Machine-learning estimates, not calculations

At the ML-predicted r²SCAN+rVV10 level, the NiMnSb (100) (F4̄3m)/LaOS (201) (Cmce) interface (remark: this method failed a lab check: work of separation) shows an ideal work of separation (W_sep) of 1.9 J/m².
According to ML-predicted r²SCAN+rVV10, Al3Sc(111) on KCl(001) (rock salt structure) (remark: this method failed a lab check: a work of adhesion's change between two substrates) has a separation work of 0.3 J/m².
At the ML-predicted r²SCAN+rVV10 level, P42/mnm IrO2(110) on Cmcm ZrSi(111) shows an ideal work of separation (W_sep) of 3.5 J/m².
According to ML-predicted r²SCAN+rVV10, the FePt (101) (P4/mmm)/CuAu (110) (P4/mmm) interface has an ideal work of separation (W_sep) of 3 J/m².
At the ML-predicted r²SCAN+rVV10 level, the Zr (0001)/MoB₂ (101̄4) interface (remark: this method has passed no lab check, and failed one on pairs that react) shows a separation work of 4.7 J/m².
According to ML-predicted r²SCAN+rVV10, the Fe (110)/Hf-terminated SrHfO₃ (101) interface (remark: this method failed a lab check: a work of adhesion's change between two substrates) has a separation work of 1.6 J/m².
According to ML-predicted r²SCAN+rVV10, V(110) on Ti-ended Ti5Si3(10−11) (Mn5Si3 structure) (remark: this method has passed no lab check, and failed one on pairs that react) has a separation work of 4.2 J/m².
At the ML-predicted r²SCAN+rVV10 level, P4/nmm HfSiS(001) on P4/mmm MnPd(001) shows an ideal work of separation (W_sep) of 1.6 J/m².
According to ML-predicted r²SCAN+rVV10, the YPd₃ (100) (Pm3̄m)/K₃As (101̄1) (P6₃/mmc) interface (remark: this method failed a lab check: work of separation) has an ideal work of separation (W_sep) of 1.5 J/m².
At the ML-predicted r²SCAN+rVV10 level, P-31m Ta2N(11-2-1) on Fm-3m PbSe(110) (remark: this method failed a lab check: work of separation) shows an ideal work of separation (W_sep) of 1.9 J/m².
At the ML-predicted r²SCAN+rVV10 level, the BiF₃ (101) (Pnma)/K₂PdCl₄ (100) (P4/mmm) interface shows an ideal work of separation (W_sep) of 0.3 J/m².
At the ML-predicted r²SCAN+rVV10 level, P4/nmm LaOBr(001) on R-3m KLaS2(10-14) shows an ideal work of separation (W_sep) of 0.2 J/m².
According to ML-predicted r²SCAN+rVV10, the TiGe₂ (010) (Fddd)/NiSb (0001) (P6₃/mmc) interface has an ideal work of separation (W_sep) of 2.7 J/m².
At the ML-predicted r²SCAN+rVV10 level, the PtTe₂ (0001) (P3̄m1)/BAs (111)A (F4̄3m) interface (remark: this method failed a lab check: work of separation) shows an ideal work of separation (W_sep) of 0.5 J/m².
At the ML-predicted r²SCAN+rVV10 level, the TiTc (100) (Pm3̄m)/TiSi₂ (010) (Cmcm) interface shows an ideal work of separation (W_sep) of 5.2 J/m².
According to ML-predicted r²SCAN+rVV10, the ZrB₁₂ (111) (Fm3̄m)/AlN (101̄0) (P6₃mc) interface (remark: this method failed a lab check: work of separation) has an ideal work of separation (W_sep) of 2.9 J/m².